Li2Er10Cu3S5 (Fmmm)
functional: ML-r²SCAN
G-modulus: 42 GPa

Na3MgCu5As2 (sodium magnesium copper arsenide) (P-1, no. 2)
functional: ML-r²SCAN
G-modulus: 22 GPa

Al18In3IrRh2 intermetallic (P2_1/m, no. 11)
functional: ML-r²SCAN
G-modulus: 46 GPa

Al12Cr6Ti6VZn3 (R-3, no. 148)
functional: ML-r²SCAN
G-modulus: 76 GPa

La5P4S (I4/mmm)
functional: ML-r2SCAN+rVV10
G-modulus: 48 GPa

Li2CaSn4 intermetallic (I4/mmm, no. 139)
functional: ML-r²SCAN
G-modulus: 18 GPa

Ta2AgC (tantalum silver carbide) (P-3m1, no. 164)
functional: ML-r²SCAN
G-modulus: 79 GPa

WCo3 intermetallic (Fm-3m, no. 225)
functional: ML-r²SCAN
G-modulus: 124 GPa

Ta3Nb18Te10Mo5 (C2221)
functional: ML-r²SCAN
G-modulus: 55 GPa

C4H6SrN6O8P2 (P2_1/c, no. 14)
functional: ML-r2SCAN+rVV10
G-modulus: 16 GPa

Fe3YPt2 intermetallic (P-3m1, no. 164)
functional: ML-r²SCAN
G-modulus: 46 GPa

Sc6TcSn2 intermetallic (P-62m, no. 189)
functional: ML-r²SCAN
G-modulus: 40 GPa

Tl3BiSc2S6 (thallium bismuth scandium sulfide) (C2/m, no. 12)
functional: ML-r²SCAN
G-modulus: 27 GPa

Ba2SrGa2 intermetallic (Immm, no. 71)
functional: ML-r²SCAN
G-modulus: 11 GPa

GaInScSi (Pmmm, no. 47)
functional: ML-r²SCAN
G-modulus: 33 GPa

Cs2Ca3HfO6 (cesium calcium hafnium oxide) (R-3m, no. 166)
functional: ML-r2SCAN+rVV10
G-modulus: 53 GPa

Co2AlGe (cobalt aluminum germanide) (P4/mmm, no. 123)
functional: ML-r²SCAN
G-modulus: 87 GPa

Al3AmB4O12 (R32, no. 155)
functional: ML-r²SCAN
G-modulus: 90 GPa

Sr(SH)2·2H2O (C2/m, no. 12)
functional: ML-r²SCAN
G-modulus: 9 GPa

Lu2HfO5 (lutetium hafnium oxide) (Cmcm, no. 63)
functional: ML-r²SCAN
G-modulus: 58 GPa

La3Al4Bi4 intermetallic (Cccm, no. 66)
functional: ML-r²SCAN
G-modulus: 22 GPa

Sn3ScHf2O9 (tin scandium hafnium oxide) (P-3m1, no. 164)
functional: ML-r²SCAN
G-modulus: 58 GPa

Hf3TaPbGa3 (R3)
functional: ML-r²SCAN
G-modulus: 72 GPa

TlAg3S2 (thallium silver sulfide) (Ima2, no. 46)
functional: ML-r²SCAN
G-modulus: 10 GPa